| Compound | Space group | Case | Functional | Remark | Transition level below conduction band (+1/0) [eV] |
|---|---|---|---|---|---|
| Al2O3 | Pna21 | Co on Al's site | ML-r2SCAN with HSE06 band edges | further charges may be stable | 5.7 |
| monoclinic CsNaV₄O₁₁ | P2₁ | point defect Naᵢ | ML-r2SCAN with HSE06 band edges | further charges may be stable | 1.0 |